Estimates for ideal, clean interfaces

Task: estimate the ML-r2SCAN+rVV10 result for trigonal Ni₂In₃(0001) grown on orthorhombic SnS(100) (remark: this method failed a lab check: work of separation).
Answer: work per unit area to separate the interface into two free surfaces 0.73 J m⁻²

Task: estimate the ML-r2SCAN+rVV10 result for cubic Mo₃Si(110) grown on cubic LiZn(110).
Answer: work per unit area to separate the interface into two free surfaces 3.22 J m⁻²

Task: estimate the ML-r2SCAN+rVV10 result for cubic LaMg(110) grown on tetragonal Fe₂B(001).
Answer: work per unit area to separate the interface into two free surfaces 2.82 J m⁻²

Task: estimate the ML-r2SCAN+rVV10 result for tetragonal Ti₅Se₄(110) grown on cubic Pt(111).
Answer: work per unit area to separate the interface into two free surfaces 2.5 J m⁻²

Q: What does ML-r2SCAN+rVV10 give for cubic Bi₂Ru₂O₇(111) grown on orthorhombic FeAl₆(001)?
A: The work per unit area to separate the interface into two free surfaces is 3.7 J m⁻².

Task: estimate the ML-r2SCAN+rVV10 result for cubic ScNi₂(110) grown on cubic LuN(100) (remark: this method failed a lab check: work of separation).
Answer: work per unit area to separate the interface into two free surfaces 2.76 J m⁻²

Task: estimate the ML-r2SCAN+rVV10 result for hexagonal YGa₂(0001) grown on cubic TiN(100).
Answer: work per unit area to separate the interface into two free surfaces 1.64 J m⁻²

Task: estimate the ML-r2SCAN+rVV10 result for tetragonal WSi₂(001) grown on tetragonal Zr₉S₂(001).
Answer: work per unit area to separate the interface into two free surfaces 4.21 J m⁻²

Q: What does ML-r2SCAN+rVV10 give for tetragonal BiOI(001) grown on tetragonal Cu₂WS₄(001)?
A: The work per unit area to separate the interface into two free surfaces is 0.26 J m⁻².

Q: What does ML-r2SCAN+rVV10 give for Pm-3m AuZn(100) on P-3m1 CaMg2N2(0001) (remark: this method failed a lab check: work of separation)?
A: The work per unit area to separate the interface into two free surfaces is 1.47 J m⁻².

Q: What does ML-r2SCAN+rVV10 give for cubic PrHg(100) grown on cubic ZrRu(100)?
A: The work per unit area to separate the interface into two free surfaces is 3.74 J m⁻².

Task: estimate the ML-r2SCAN+rVV10 result for orthorhombic W₂C(010) grown on orthorhombic Ca₂Sn(100) (remark: this method failed a lab check: work of separation).
Answer: work per unit area to separate the interface into two free surfaces 2.17 J m⁻²

Q: What does ML-r2SCAN+rVV10 give for Cu(001) on top of LaInO₃(010) (remark: this method failed a lab check: a work of adhesion's change between two substrates)?
A: The reversible work per unit area to separate the interface into two free surfaces is 2.13 J m⁻².

Task: estimate the ML-r2SCAN+rVV10 result for orthorhombic Bi₂GeO₅(100) grown on cubic Cu₃VSe₄(100).
Answer: work per unit area to separate the interface into two free surfaces 0.62 J m⁻²

Q: What does ML-r2SCAN+rVV10 give for Pm-3m PdCu3(110) on Fm-3m HgPo(110)?
A: The work per unit area to separate the interface into two free surfaces is 2.33 J m⁻².

Task: estimate the ML-r2SCAN+rVV10 result for cubic Fe(100) grown on cubic Li(100).
Answer: work per unit area to separate the interface into two free surfaces 2.19 J m⁻²